Machine-learned estimates follow: all values approximate what the named method would give, and none is a calculation or measurement. Some random noise has been added.

The surrogate r2SCAN result for the segregation energy (dopant energy at the best interface site minus that inside the semiconductor) of the Ru_i defect sitting between the YCu5 (relaxed from COD 2106139) film and the Si(110) surface (remark: an idealized interface) is -2.2 eV.
When the nearest-neighbour configuration of Sc at a site normally held by Si and a single Fe atom replacing Si in SiGe, ordered as zinc blende (the real alloy is random) (remark: all defects neutral) is treated with surrogate HSE06, the defect-defect binding energy is about 0.58 eV.
Method: surrogate r2SCAN+rVV10; property: separation energy per unit area (after relaxation, impurity kept on the side that minimizes the energy); structure: the Mo(110)/KCl(001) (rock salt structure) interface after the addition of a sheet density of 1.2e15 Al atoms per cm² (remark: this method failed a lab check: a work of adhesion's change between two substrates); value: about 0.4 J/m2.
The surrogate r2SCAN dopant segregation energy for one Pd atom in an interstitial position at the interface that Ge(001) forms with VSi2 (CrSi2 type) (remark: an idealized interface) is about -2.8 eV.
The predicted segregation energy (minimum dopant energy over interface sites minus its energy within the semiconductor) for ReSi on Si(111) with an extra Li atom between lattice sites at the interface (remark: an idealized interface), using surrogate r2SCAN, is -0.4 eV.
Using surrogate r2SCAN+rVV10, we find that the work of separation after relaxation for the Au(111)/Mo-ended MoB2(0001) (rhombohedral MoB2 structure) interface with 9.1 Al atoms per square nanometre (remark: this method has passed no lab check, and failed one on pairs that react) is 3.72 J/m2.
This section concerns Si containing Nb at a site normally held by Si and a single Zr interstitial as nearest neighbours (remark: all defects neutral), whose pairwise binding energy in surrogate HSE06 is about 1.7 eV.
The surrogate r2SCAN+rVV10 result for the relaxed interfacial work of separation of an overlayer of CuAu(101) on lithiophosphate-type Li3PO4(110) with 2.6 O atoms per square nanometre at the buried interface (remark: this method failed a lab check: a work of adhesion's change between two substrates) is 0.63 J/m2.
Estimated relaxed work of separation (impurity left on the energetically preferred surface) for the Rh(111)/orthorhombic perovskite-type SrHfO3(001) interface after the addition of 8.5 atoms of S per square nanometre (remark: this method failed a lab check: a work of adhesion's change between two substrates) (surrogate r2SCAN+rVV10): about 0.5 J/m2.
For an interstitial Ti atom and an interstitial Mn atom side by side in anatase TiO2, the surrogate HSE06 neutral-state binding energy is 0.0 eV.
Our surrogate HSE06 estimate of the interstitial trapping energy (energy before capture minus energy after, neutral charge states throughout) for one B atom in an interstitial position attached to a complex of one vacancy and three P on adjoining lattice sites in Ge is about 3.93 eV.
Estimated pair binding strength (energy by which the neutral pair lies below its separate neutral constituents) for a complex of the Na interstitial and Ag substituting for B at nearest-neighbour separation in zinc-blende BAs (surrogate HSE06): 2.1 eV.
Question: For SiGe, ordered as zinc blende (the real alloy is random) with the Sb_Si substitutional defect sitting right next to the Se_Si substitutional defect, what is the binding energy (separated minus paired, all defects neutral) in surrogate HSE06? Answer: about 0.5 eV.
